ML estimates for materials that may not exist.

| Compound | Symmetry | Case | Theory | Remark | Result |
|---|---|---|---|---|---|
| GeHgTe$_{2}$ | P3m1, No. 156 | - | ML-r²SCAN | - | ε$_{elec}$ from r2SCAN 20.7 |
| HfMg$_{2}$O$_{4}$(100) slab | C2/m, No. 12 | - | ML-r2SCAN+rVV10 | - | ionisation energy 6.49 eV |
| Co$_{3}$Na$_{4}$Ru$_{3}$Ti$_{2}$ | R3m, No. 160 | neutral missing titanium atom, in the titanium-rich limit | ML-r²SCAN | - | formation enthalpy 2.61 eV |
| amorphous zinc indium gallium tin oxide (Zn$_{0.67}$In$_{0.16}$Ga$_{0.1}$Sn$_{0.07}$O$_{1.2}$) | - | - | ML-r2SCAN+rVV10 | a learned potential made the glass | E 101 GPa |
| Br$_{6}$GdKNa$_{2}$ | P2$_{1}$, No. 4 | - | ML-r²SCAN | - | electron band mass 48 m0 |
| Cl$_{4}$KLiSr | P2$_{1}$/m, No. 11 | - | ML-r2SCAN+rVV10 | - | hole eff. mass 1.94 m0 |
| Ga$_{2}$MgS$_{4}$ | R$\bar{3}$m, No. 166 | - | ML-r2SCAN+rVV10 | - | hole eff. mass 2.26 m0 |
| Th3Zr5O15 | P1 | - | ML-DD-r2SCANH with spin-orbit coupling | - | predicted VBM–CBM gap 2.12 eV |
| In0.5625Al0.1875Ga0.25As/InAs0.0625P0.9375 on GaSb(001) | - | - | ML-HSE06+SOC | this method failed a lab check | valence band offset of the first layer with respect to the second layer 0.25 eV |
| TiC (100)/single-layer HfS$_{2}$ contact | - | - | ML-r2SCAN+rVV10 | - | work of separation without relaxation 0.53 J/m^2 |
| B$_{6}$Ba$_{2}$CaCo$_{3}$Fe$_{6}$ | P6/mmm, No. 191 | - | ML-r²SCAN | - | electron-phonon resistivity at 300 K 54 micro-ohm cm |
| Ga$_{2}$PbS$_{4}$ | Fddd, No. 70 | - | ML-r²SCAN | - | ε$_{elec}$ from r2SCAN 6.64 |